Estimated by a model fitted to DFT

| crystal | theory | remark | ideal work of separation (W_sep) [J/m^2] |
|---|---|---|---|
| film of SrF₂(111) on CaH₂(100) | ML-predicted r2SCAN+rVV10 | - | 0.66 |
| film of Ni₂B(110) on La₂O₂S(0001) | ML-predicted r2SCAN+rVV10 | this method failed a lab check: work of separation | 1.99 |
| I-42d ZnSiAs2(101) on I4/mmm Bi2O2Se(101) | ML-predicted r2SCAN+rVV10 | - | 0.45 |
| film of VB(010) on ZnSnAs₂(100) | ML-predicted r2SCAN+rVV10 | this method failed a lab check: work of separation | 3.16 |
| F-43m BeTe(110) on Ia-3 Lu2O3(110) | ML-predicted r2SCAN+rVV10 | - | 0.65 |
| film of YPt₃(100) on BaTe₃(001) | ML-predicted r2SCAN+rVV10 | this method failed a lab check: work of separation | 2.27 |
| film of BaSiN₂(010) on SrN₂O₆(110) | ML-predicted r2SCAN+rVV10 | - | 0.54 |
| film of Nb₂AlC(0001) on BaSrTi₂O₆(100) [perovskite (110)] | ML-predicted r2SCAN+rVV10 | this method failed a lab check: work of separation | 2.28 |